Neural-network predictions for possibly hypothetical materials

At the ML-r²SCAN with HSE06's shift level, a-Hf₀.₉Lu₀.₀₆Si₀.₀₄OxNy (N/(N+O) = 0.5) (remark: a learned potential made the glass; this method failed a lab check) shows a predicted optical band gap (Tauc) of 3.3 eV.
According to ML-DD-RSH-CAM, Al on Si's site in SiB3 (Imma) (remark: further charges may be stable) has a (0/-1) CTL above the VBM of 1.1 eV.
At the ML-r2SCAN meta-GGA level, the point defect v_Ti (q = 0) in titanium tin carbide (P6₃/mmc, hexagonal) (Ti-rich chemical potentials) shows an energy of formation of 4.1 eV.
At the ML-r²SCAN with HSE06 band edges level, Lu3Si5 on diamond(110) (remark: this method failed a lab check) shows an n-type Schottky barrier of 4.3 eV.
According to an ML model of a dielectric-dependent hybrid with spin–orbit coupling, K0.5Ag0.5NbO3/LaAlO3 on NdScO3(001) (remark: this method failed a lab check) has a band offset VBM(K₀.₅Ag₀.₅NbO₃) − VBM(LaAlO₃) of 0.3 eV.
At the ML-r2SCAN meta-GGA level, a neutral N vacancy in Ga2Zr2N3 (P6422) (N-rich) shows an energy of formation of 2.4 eV.
According to ML-r2SCAN meta-GGA, Pt₃₆Ga₂Zr₄Mg (I4/mmm, tetragonal) has a room-temperature resistivity of 26 μΩ cm.
According to ML-r2SCAN meta-GGA, amorphous Si48Al23B21Zn8 oxide (remark: a learned potential made the glass) has a static dielectric constant ε0 of 4.9.
At the ML-HSE06 hybrid DFT level, CaSr₂SO₆ (Fm3̄m, cubic) shows an electronic part of the relative permittivity (εel) of 3.3.
At the ML-HSE06 hybrid DFT level, a (110)-oriented dicalcium silicide surface (Fm3̄m, cubic) (from the bulk band edges) shows a valence band maximum below the vacuum level of 3.5 eV.
According to ML-r2SCAN meta-GGA, amorphous Hf55N21H24 at 2.864 g/cm³ (remark: a learned potential made the glass) has a static dielectric constant ε0 of 17.
At the ML-r²SCAN+rVV10 level, AgAlS₂(101) [I4̄2d] covered by Nb₄O₅(201) [P4₂/nmc] (remark: this method failed a lab check) shows a work of separation of 1.5 J/m^2.
At the ML-r2SCAN meta-GGA level, the (100) surface of LuInO3 (Ia-3) shows a surface energy of 1.4 J/m^2.
According to ML-r2SCAN meta-GGA, a (110)-oriented BePt₂ surface (I4/mcm, tetragonal) has a surface energy of 2.0 J/m^2.
According to ML-r2SCAN meta-GGA, a film of HfNb on amorphous SiO₂ (remark: a learned potential made the glass; this method failed a lab check) has an effective work function of the metal on the dielectric of 3.8 eV.
According to ML-r2SCAN meta-GGA, largely disordered Sr on amorphous Al2O3 (remark: a learned potential made the glass; this method failed a lab check) has an effective work function of the metal on the dielectric of 3.2 eV.
According to ML-r²SCAN+rVV10 with HSE06 band edges, Cmcm YGe3(021) on R-3m AgScO2(01-12) (remark: this method failed a lab check) has an n-type Schottky barrier of 1.1 eV.
At the ML-DD-r²SCANH with spin-orbit coupling level, GeNbN₃ (P2₁, monoclinic) shows a predicted band gap Eg of 2.8 eV.
According to ML-r2SCAN meta-GGA, the (130) surface of CsAlS2 (C2/c) has a surface energy of 0.2 J/m^2.
According to ML-r²SCAN+U+rVV10, Mo₃Mg₃Rb₂KCl₁₈ (Pnma, orthorhombic) has a conduction-band effective mass of 9 m₀.
At the ML-r2SCAN meta-GGA level, a (001)-oriented Pt₅Co₂Cr surface (C2/m, monoclinic) shows a work function Φ of 5.1 eV.
According to ML-GW (G0W0 from r²SCAN), TlCs₂AsS₄ (C2, monoclinic) has a predicted band gap Eg of 3.6 eV.
At the ML-r2SCAN meta-GGA level, FeMg₂Y₂LiB₁₂ (Pmm2, orthorhombic) shows a shear elastic modulus of 149 GPa.
At the ML-HSE06 hybrid DFT level, C on P's site in Sr7Cd2P6 (P-3m1) (remark: further charges may be stable) shows a (0/-1) CTL above the VBM of 0.6 eV.